1. Pd3Au2In2 (R-3m): ML-r2SCAN position of the lowest plasmon resonance 11.4 eV